# Machine-learning estimates

ML-r2SCAN meta-GGA gives crystalline Ta3CaN4 on top of a-Al2O3, with 7 O/nm² at the interface (remark: a learned potential made the glass) an ideal work of separation with unrelaxed surfaces of 3.59 J/m².
ML-r2SCAN meta-GGA predicts that Ta3Ni on top of a-Al2O3 (remark: a learned potential made the glass) has an ideal work of separation with unrelaxed surfaces of 2.81 J/m².
ML-r2SCAN meta-GGA predicts that largely disordered ReTl on top of a-ZrO2 (remark: a learned potential made the glass) has an ideal work of separation with unrelaxed surfaces of 0.61 J/m².
ML-r2SCAN meta-GGA predicts that crystalline Mo3Ta on amorphous Al2O3 (remark: a learned potential made the glass) has an ideal work of separation with unrelaxed surfaces of 2.44 J/m².
ML-r2SCAN meta-GGA gives Ca3Si on top of a-SiO2 (remark: a learned potential made the glass) an ideal work of separation with unrelaxed surfaces of 2.85 J/m².
ML-r2SCAN meta-GGA predicts that Lu3Hf on top of a-ZrO2 (remark: a learned potential made the glass) has an ideal work of separation with unrelaxed surfaces of 4.86 J/m².
ML-r2SCAN meta-GGA predicts that Ir3Ti on top of a-HfO2 (remark: a learned potential made the glass) has an ideal work of separation with unrelaxed surfaces of 2.60 J/m².
ML-r2SCAN meta-GGA gives crystalline Ti3AlN4 on amorphous Al2O3 (remark: a learned potential made the glass) an ideal work of separation with unrelaxed surfaces of 1.45 J/m².
ML-r2SCAN meta-GGA predicts that crystalline Pt3Sn on amorphous HfSiO4 with 2 O/nm² between them (remark: a learned potential made the glass) has an ideal work of separation with unrelaxed surfaces of 1.12 J/m².
ML-r2SCAN meta-GGA predicts that crystalline W3TiN4 on top of a-HfO2 (remark: a learned potential made the glass) has an ideal work of separation with unrelaxed surfaces of 2.39 J/m².
ML-r2SCAN meta-GGA gives MgNb on top of a-Al2O3 (remark: a learned potential made the glass) an ideal work of separation with unrelaxed surfaces of 1.64 J/m².
ML-r2SCAN meta-GGA predicts that Ta3Re on top of a-Al2O3 (remark: a learned potential made the glass) has an ideal work of separation with unrelaxed surfaces of 3.05 J/m².
ML-r2SCAN meta-GGA predicts that GaLa on top of a-Al2O3 (remark: a learned potential made the glass) has an ideal work of separation with unrelaxed surfaces of 2.49 J/m².
ML-r2SCAN meta-GGA gives crystalline Rh on amorphous ZrO2 with 7 O/nm² between them (remark: a learned potential made the glass) an ideal work of separation with unrelaxed surfaces of 1.65 J/m².
ML-r2SCAN meta-GGA gives largely disordered Zr3Ca on top of a-Al2O3, with 7 O/nm² at the interface (remark: a learned potential made the glass) an ideal work of separation with unrelaxed surfaces of 2.69 J/m².
ML-r2SCAN meta-GGA gives crystalline AlCr on top of a-Al2O3 (remark: a learned potential made the glass) an ideal work of separation with unrelaxed surfaces of 2.00 J/m².
ML-r2SCAN meta-GGA gives Au3Ti on top of a-HfSiO4 (remark: a learned potential made the glass) an ideal work of separation with unrelaxed surfaces of 1.14 J/m².
ML-r2SCAN meta-GGA predicts that crystalline Au3W on top of a-Al2O3 (remark: a learned potential made the glass) has an ideal work of separation with unrelaxed surfaces of 1.17 J/m².
ML-r2SCAN meta-GGA gives Pt3Re on top of a-HfO2 (remark: a learned potential made the glass) an ideal work of separation with unrelaxed surfaces of 1.66 J/m².
ML-r2SCAN meta-GGA gives IrZn on top of a-SiO2 (remark: a learned potential made the glass) an ideal work of separation with unrelaxed surfaces of 0.43 J/m².
ML-r2SCAN meta-GGA gives LaSb on top of a-HfO2 (remark: a learned potential made the glass) an ideal work of separation with unrelaxed surfaces of 2.03 J/m².
ML-r2SCAN meta-GGA gives Zr3Sc on top of a-SiO2 (remark: a learned potential made the glass) an ideal work of separation with unrelaxed surfaces of 3.39 J/m².
ML-r2SCAN meta-GGA gives Bi3Re on top of a-ZrO2 (remark: a learned potential made the glass) an ideal work of separation with unrelaxed surfaces of 0.15 J/m².
ML-r2SCAN meta-GGA predicts that Os3Ti on top of a-ZrO2 (remark: a learned potential made the glass) has an ideal work of separation with unrelaxed surfaces of 3.22 J/m².